A fitted model's guesses for possibly hypothetical materials (not simulated directly):

Calculations on a N-for-Se substitution in Cu1 Ge1 La3 Se7 in P63 with ML-r2SCAN+rVV10 with HSE06 band edges (remark: further charges may be stable) yield a transition level ε(0/-) measured from the VBM of 0.37 eV.

With ML-r2SCAN with HSE06 band edges, we obtain for a C vacancy defect in C16H17IO3 in P-1 (remark: further charges may be stable) a transition level ε(0/-) measured from the VBM of 3.59 eV.

Calculations on antisite Sc on the Ca sublattice in Ca3 N4 Sc2 in C2/c with ML-r2SCAN with HSE06 band edges (remark: further charges may be stable) yield a transition level ε(0/-) measured from the VBM of 2.85 eV.

Calculations on a N-for-Te substitution in Be1 Te1 in P63mc with ML-r2SCAN with HSE06 band edges (remark: further charges may be stable) yield a transition level ε(0/-) measured from the VBM of 0.10 eV.

With ML-r2SCAN with HSE06 band edges, we obtain for Ba on Sb's site in NbRuSb in F-43m (remark: further charges may be stable) a transition level ε(0/-) measured from the VBM of 0.15 eV.

With ML-DD-RSH-CAM, we obtain for Ge on As's site in YAsS3 in Pnma (remark: further charges may be stable) a transition level ε(0/-) measured from the VBM of 0.70 eV.

Calculations on a Ta vacancy defect in O8 Ta2 W1 in P1 with ML-HSE06 (remark: further charges may be stable) yield a transition level ε(0/-) measured from the VBM of 1.68 eV.

With ML-r2SCAN with HSE06 band edges, we obtain for a Se-for-P substitution in Hg1 P14 Pb1 in Pnma (remark: further charges may be stable) a transition level ε(0/-) measured from the VBM of 1.57 eV.

With ML-r2SCAN+rVV10 with HSE06 band edges, we obtain for an O-for-P substitution in P3 Si1 in C2/m (remark: further charges may be stable) a transition level ε(0/-) measured from the VBM of 0.98 eV.

With ML-r2SCAN+rVV10 with HSE06 band edges, we obtain for an Al-for-Sn substitution in As4 In2 Mg1 Sn1 in I-42m (remark: further charges may be stable) a transition level ε(0/-) measured from the VBM of 0.01 eV.

Calculations on a C-for-N substitution in Ga2 Mg1 N4 Si1 in I-42m with ML-HSE06 (remark: further charges may be stable) yield a transition level ε(0/-) measured from the VBM of 1.96 eV.

With ML-r2SCAN with HSE06 band edges, we obtain for a N-for-O substitution in cubic ZrOS (remark: further charges may be stable) a transition level ε(0/-) measured from the VBM of 0.70 eV.